Wherever a method is named below, the value is a machine-learned estimate of what it would give, not a calculation or measurement. Some random noise has been added.

Question: For Pd(001) on rutile-type RuO2(110) with 1/2 ML of O trapped beneath the film (remark: not checked against measurements), what is the work of separation (relaxed, with the impurity staying on whichever surface gives the lower energy) in ML-r2SCAN? Answer: 1.7 J/m2.
The ML-r2SCAN relaxed work of adhesion for the Rh(001)/La2O3(0001) (A-type sesquioxide structure) stack with 5.6e14 atoms/cm² of B between the layers (remark: not checked against measurements) is 1.6 J/m².
If ML-r2SCAN+rVV10 is used for TiN(001) in contact with VB(101) (CrB structure) across an interface containing N at a coverage of 0.19 ML (remark: this method has passed no lab check, and failed one on pairs that react), the resulting relaxed work of adhesion is about 2.8 J/m2.
ML-r2SCAN work of separation (relaxed, with the impurity staying on whichever surface gives the lower energy) for the Os(0001)-on-delafossite-type PtCoO2(01-12) interface carrying 7.2e14 atoms/cm² of N (remark: not checked against measurements): about 1.1 J/m2.
The predicted work of adhesion (energy per area to part the interface into relaxed surfaces, leaving the impurity where the energy is lower) for an overlayer of Ta(110) on rhombohedral trifluoride-type AlF3(10-10) with S at a dose of 5.8e14 cm^-2 at the buried interface (remark: this method failed a lab check: a work of adhesion's change between two substrates), using ML-r2SCAN+rVV10, is 0.18 J/m².
System: Pb(111) on Hf-ended HfB2(0001) (aluminium diboride structure) with Cl at an areal density of 5.2 nm^-2 trapped beneath the film (remark: this method has passed no lab check, and failed one on pairs that react); functional: ML-r2SCAN+rVV10; relaxed work of separation: about 0.8 J/m².
As for CuPd(110) bonded to ZnGa2O4(001) (spinel structure) with F at an areal density of 8.7 nm^-2 in between (remark: not checked against measurements), the relaxed work of separation (impurity left on the energetically preferred surface) with ML-r2SCAN comes out at about 1.01 J/m².
ML-r2SCAN | the TiN(001)/CoSi(110) (FeSi structure) stack with a sheet density of 1.1e15 H atoms per cm² between the layers (remark: not checked against measurements) | interfacial work of separation (both surfaces relaxed, impurity retained by the one that binds it more strongly) | 0.01 J/m2
What does ML-r2SCAN+rVV10 give for the work of separation after relaxation of the interface between Pd(111) and S-ended 211 MAX-type Ti2SC(0001) containing 3.2 atoms/nm² of Al (remark: this method has passed no lab check, and failed one on pairs that react)? about 2.2 J/m².
With ML-r2SCAN+rVV10, the interfacial work of separation (both surfaces relaxed, impurity retained by the one that binds it more strongly) for Sr(001)/Ti-ended aluminium diboride-type TiB2(0001) with 9.9 atoms of H per square nanometre between film and substrate (remark: this method has passed no lab check, and failed one on pairs that react) is about 1.17 J/m².
We report the ML-r2SCAN interfacial work of separation (both surfaces relaxed, impurity retained by the one that binds it more strongly) for a film of Ir(111) on rock salt-type TaN(001) with a sheet density of 6.2e14 Ti atoms per cm² at the interface (remark: not checked against measurements) as about 2.58 J/m².
Turning to a layer of Sb(0001) on a substrate of tugarinovite-type WO2(111) with a sheet density of 3.6e14 Cl atoms per cm² sandwiched between them (remark: not checked against measurements), the ML-r2SCAN relaxed work of separation (cost per unit area of detaching the film, with the impurity on the more favourable face) amounts to 0.1 J/m².
Going by ML-r2SCAN, the interfacial work of separation for the CoAl(110)/Hf-ended HfB2(0001) (aluminium diboride structure) junction incorporating 4.7e14 H atoms per square centimetre (remark: not checked against measurements) should be about 3.4 J/m2.
For reference, the ML-r2SCAN relaxed film-substrate work of separation for the Nb(110)/Ti-ended Ti5Si3(0001) (Mn5Si3 structure) stack with 4.2 atoms of C per square nanometre between the layers (remark: not checked against measurements) is 3.3 J/m².
For Ti(0001) bonded to TiB(210) (FeB structure) with H at a dose of 2.6e14 cm^-2 in between (remark: not checked against measurements), the impurity-modified work of separation at the ML-r2SCAN level of theory is 3.9 J/m2.
For a system consisting of Rh(001) in contact with ThO2(111) (fluorite structure) across an interface containing a sheet density of 1.1e15 H atoms per cm² (remark: this method failed a lab check: a work of adhesion's change between two substrates), the ML-r2SCAN+rVV10 relaxed separation energy per unit area is 0.8 J/m2.
The value we adopt for the ML-r2SCAN work of adhesion (energy per area to part the interface into relaxed surfaces, leaving the impurity where the energy is lower) of the Ir(001)/ZnO(10-10) (wurtzite structure) boundary decorated with a sheet density of 8.0e14 Cl atoms per cm² (remark: not checked against measurements) is 0.1 J/m².
We report the ML-r2SCAN work of separation (relaxed separated slabs minus the joined interface, per unit area, with the impurity on its preferred side) for the interface between Cd(0001) and BaWO4(001) (scheelite structure) containing an amount of Zr equivalent to 0.27 ML (remark: not checked against measurements) as 0.8 J/m².
